Estimates from a network trained on simulations for possibly hypothetical materials (not simulated directly)

[ML-r2SCAN with HSE06 band edges] GaAlN2 [I-42d], B on Al's site (remark: further charges may be stable): trap level Et − Ev (0/+) = 0.6 eV
[ML-HSE06] InCuZrS3 [Cmcm], Fe-for-Zr substitution (remark: further charges may be stable): trap level Et − Ev (0/+) = 0.0 eV
[ML-HSE06] AgHg2GaSe4 [I-42m], Sr-for-Ag substitution (remark: further charges may be stable): trap level Et − Ev (0/+) = 0.6 eV
[ML-r2SCAN with HSE06 band edges] CaIn2O4 [Fd-3m], Sn-for-In substitution (remark: further charges may be stable): trap level Et − Ev (0/+) = 3.5 eV